# A fitted model's guesses for real and hypothetical materials (not simulated directly)

BaSe(100) (Fm-3m) on a MgCl2(0001) (P-3m1) substrate | ML-r2SCAN+rVV10 | shortest distance across 3.54 Å
monoclinic UTa2Se6 [C2/m] | ML-r2SCAN+rVV10 | lowest plasmon 19.6 eV
monoclinic Cs10H8Cl2HgN2S2 [C2/c] | ML-r2SCAN+rVV10 shifted to the HSE06 gap | direct absorption at 589 nm 0.0 per μm
orthorhombic Ni2Pb2CuFeO6 [Pnc2] | ML-r2SCAN+U shifted to the HSE06 gap | predicted onset above band gap 0.322 eV